Estimated by a model fitted to DFT

compound & method & remark & work of separation [J/m²] \\
\hline
P-42$_{1}$c Pd$_{4}$S(110)/Pnma PtSi(011) stack & ML-estimated r2SCAN+rVV10 & - & 3.7 \\
La(111) on NaTaO3(120) (orthorhombic perovskite structure) & ML-estimated r2SCAN+rVV10 & this method failed a lab check: a work of adhesion's change between two substrates & 1.71 \\
P2$_{1}$/m Ta$_{2}$Se$_{3}$(10-1)/P-62m Pt$_{2}$Ge(10-10) stack & ML-estimated r2SCAN+rVV10 & - & 1.03 \\
Pm-3m ScAl$_{3}$(110)/I4/m Nb$_{5}$Te$_{4}$(100) stack & ML-estimated r2SCAN+rVV10 & - & 1.05 \\
Pm-3m ScPd$_{3}$(110)/Cmce CoGe$_{2}$(110) stack & ML-estimated r2SCAN+rVV10 & - & 3.23 \\
Im-3m Ta(100)/Fd-3m C(100) stack & ML-estimated r2SCAN+rVV10 & this method failed a lab check: work of separation & 6.14 \\
I4/mmm VNi3(001) on P21/c LaVO4(001) & ML-estimated r2SCAN+rVV10 & this method failed a lab check: work of separation & 2.19 \\
P63/mmc Hf(10-11) on P-62m Pd2Ge(10-10) & ML-estimated r2SCAN+rVV10 & - & 4.03 \\
Fd-3m YPt$_{2}$(111)/P-31m Ta$_{2}$N(0001) stack & ML-estimated r2SCAN+rVV10 & - & 5.33 \\
Pm-3n Mo$_{3}$Si(110)/Pm-3m ThRh$_{3}$(100) stack & ML-estimated r2SCAN+rVV10 & - & 5.34 \\
Pnma PdSi(101)/Pm-3m CuAu$_{3}$(110) stack & ML-estimated r2SCAN+rVV10 & - & 2.41 \\
Pnma PdSi(111)/R-3m PtCoO$_{2}$(01-12) stack & ML-estimated r2SCAN+rVV10 & - & 2.69 \\
C2/m Hf$_{2}$Te(100)/P6$_{3}$/mmc C(0001) stack & ML-estimated r2SCAN+rVV10 & - & 0.57 \\
Pm-3n Nb3Pt(111) on R-3m KYS2(0001) & ML-estimated r2SCAN+rVV10 & this method failed a lab check: work of separation & 0.45 \\
Pm-3m BaSnO$_{3}$(110)/F-43m NbFeSb(110) stack & ML-estimated r2SCAN+rVV10 & - & 2.48 \\
Pnma NiGe(001)/P6$_{3}$mc GaN(11-20) stack & ML-estimated r2SCAN+rVV10 & this method failed a lab check: work of separation & 1.97 \\